Values estimated by a neural network for materials that may not exist

[ML-r2SCAN+rVV10] Li2SiTe3 (space group Cmc21, No. 36): modulus of rigidity = 10.3 GPa
[ML-r²SCAN] GaAlI4 (space group Pna21): modulus of rigidity = 3.89 GPa